# Predictions of a model fitted to DFT for known or invented materials (not calculations)

ML-hybrid DFT (HSE06) gives O8Po3Pt (space group Ia-3) an estimated band-gap energy of 2.84 eV.
ML-DFT (r2SCAN) gives amorphous tin-arsenic-tellurium (10 at.% Sn, 22 at.% As and 68 at.% Te) (remark: a learned potential made the glass) a static relative permittivity εr of 34.4.
ML-DFT (r2SCAN) predicts that Ba2FeP3 (space group Fmmm) has an unscreened plasma frequency of 1.45 eV.
ML-r2SCAN+U gives CaO6RhTe (space group P312) a ΔHf of -1.67 eV per atom.
ML-hybrid DFT (HSE06) gives amorphous Si-Mg-O (cation ratio Si:Mg = 51:49) (remark: a learned potential made the glass) an estimated energy gap including band tails of 5.39 eV.
ML-DFT (r2SCAN) gives CrIn2Se6Sn2 (space group C2/m) a ΔHf of -0.55 eV per atom.
ML-DFT (r2SCAN) gives MoO8Tl2Zr (space group I-4) a total (electronic + ionic) dielectric constant of 37.5.
ML-DFT (r2SCAN) gives the β-Ga2O3(001)–NiBi2 interface a specific interfacial energy of 1.19 J/m2.
ML-DFT (r2SCAN) gives the (112) face of BaIrSi3 (space group I4mm) a surface energy per unit area of 0.95 J/m2.
ML-DFT (r2SCAN) predicts that the (211) face of C5H4LiNO3S (space group P-1) has an E_vac − E_VBM of 6.32 eV.
ML-DFT (r2SCAN) predicts that Ge2O6Zr (space group Pbcn) has an electronic contribution to the dielectric constant of 4.41.
ML-r2SCAN+rVV10 predicts that Ba2F6Hg (space group P21/c) has an estimated band-gap energy of 3.76 eV.
ML-r2SCAN+U and HSE06 predicts that F3HMn2 (space group Cmcm) has a total (electronic + ionic) dielectric constant of 8.2.
ML-DFT (r2SCAN) predicts that the Ti–Pt antisite pair in Pt3Ti (space group Pmmn) (charge: 0) has an antisite pair formation energy (nearby sites) of 1.62 eV.
an ML model of a learned potential gives amorphous Si-Mg-Y-Al-O (cation ratio Si:Mg:Y:Al = 46:31:16:7) a mass per unit volume of 3.07 g/cm^3.
ML-r2SCAN+rVV10 predicts that amorphous Al28.3B15.2O39N17.5 (remark: a learned potential made the glass) has a density (d) of 2.78 g/cm^3.